# Properties predicted by machine learning for known or invented materials (not first-principles results)

monolayer h-BN on Ag(111) / ML-r²SCAN+rVV10 with HSE06 band edges (remark: this method failed a lab check) / Schottky barrier height for electrons 2.67 eV
Co₂Sc₅Ge in Cmmm, interchange of one Sc atom and one Ge atom, charge: 0 / ML-DFT-r2SCAN / close anti-site pair energy 2.21 eV
As₂₂Ge₂₅Te₃₄Se₁₉ glass / ML-r²SCAN+D3 (remark: a learned potential made the glass) / energy of formation (E_form) 0.03 eV atom⁻¹
cubic PdCu₃(111) deposited on tetragonal tin dioxide (101) / ML-r²SCAN+rVV10 (remark: this method failed a lab check) / ideal work of separation (W_sep) 1.84 J m-2